Learned estimates of DFT results for real and hypothetical materials (not calculations).

ML-r²SCAN predicts that Ca3ZnAl3 (No. 12) has an ε′(633 nm) of -6.8.

ML-r²SCAN gives In4Sn4PdRu2Rh (No. 189) an ε′(633 nm) of 3.3.

ML-r²SCAN predicts that Hf3Mn8Al (Cm) has an ε′(633 nm) of -0.6.

ML-r²SCAN predicts that LaHf2CuAs4 (No. 63) has an ε′(633 nm) of 10.7.

ML-r²SCAN predicts that Mg6PdIn (No. 139) has an ε′(633 nm) of -25.9.

ML-r2SCAN+rVV10 predicts that AgOTe (No. 12) has an ε′(633 nm) of 2.8.

ML-r²SCAN predicts that TbRh3W (No. 221) has an ε′(633 nm) of 9.8.

ML-r²SCAN predicts that Ta9NbSiB4 (No. 25) has an ε′(633 nm) of 4.9.

ML-r²SCAN predicts that CeMg8Pa7Hg8Se4S28 (Imma) has an ε′(633 nm) of 7.4.

ML-r²SCAN predicts that NbMoRh (P4/nmm) has an ε′(633 nm) of 3.6.

ML-r²SCAN predicts that Nb2Pd9Zn (No. 123) has an ε′(633 nm) of 6.4.

ML-r²SCAN predicts that CuZn6Ga (No. 123) has an ε′(633 nm) of -33.7.

ML-r²SCAN gives AgMn4Cu (No. 12) an ε′(633 nm) of -1.0.

ML-r²SCAN predicts that Mo2Ge3Pt3 (No. 6) has an ε′(633 nm) of 10.8.

ML-r²SCAN predicts that LaY2Ga (No. 123) has an ε′(633 nm) of -3.2.

ML-r²SCAN predicts that MoPt2Cu (No. 123) has an ε′(633 nm) of -2.7.